C16H12BrNAs2 (P-1)
functional: ML-r²SCAN+rVV10 shifted to the HSE06 gap
Abbe number V_d: 17.6

monoclinic ThTl2Cl6 (P21/c)
functional: ML-r²SCAN+rVV10 shifted to the HSE06 gap
Abbe number V_d: 29.7